Neural-network predictions for real and hypothetical materials (not calculations)

- melt-quenched amorphous Ti0.76Ta0.16B0.08: ML-r²SCAN (remark: a learned potential made the glass; the modulus is about 15% above a fully relaxed glass's) Young modulus 101 GPa
- Cu5Au6As (P2/m, monoclinic): ML-r²SCAN unscreened plasma frequency 5.55 eV
- Ge in W at 900 K: ML-r²SCAN grain boundary segregation free energy -1.47 eV
- Zr4Sc6Bi5B15 (1 1 0) (Imm2, orthorhombic): ML-r²SCAN WF 3.95 eV
- Be2PN3 (Cmc21), (110) surface, from the bulk band edges: ML-r²SCAN ionization energy 7.06 eV
- a-Zr15.8Nb8.5Al5.6Si3O67.2: ML-r2SCAN with HSE06's shift (remark: a learned potential made the glass; this method failed a lab check) estimated Tauc band gap 4.49 eV
- Zr4Nb4Ge8Sb4Se3S (P4mm, tetragonal): ML-PBEsol bulk modulus K 126 GPa
- Ba3Zr2O8 (P31m): ML-r²SCAN ε∞ (r2SCAN) 3.95